| Compound | Theory | Remark | Hole barrier from the first layer into the second [eV] |
|---|---|---|---|
| AlGaAs (Al content 50%)/In<sub>0.25</sub>Al<sub>0.75</sub>As<sub>0.625</sub>Sb<sub>0.375</sub>, strained to GaAs (001) | ML-HSE06+SOC | this method failed a lab check | -0.63 |
| indium antimonide/In<sub>0.625</sub>Al<sub>0.1875</sub>Ga<sub>0.1875</sub>As<sub>0.125</sub>Sb<sub>0.875</sub>, strained to GaSb (001) | ML-HSE06+SOC | this method failed a lab check | 0.29 |
| InAlAs (In content 6.25%)/ZnS<sub>0.5</sub>Se<sub>0.25</sub>Te<sub>0.25</sub>, strained to Ge (110) | ML-HSE06+SOC | this method failed a lab check | 0.35 |
| cadmium telluride/ZnMgTe (Zn content 31.25%), strained to InP (001) | ML-HSE06+SOC | this method failed a lab check | 0.58 |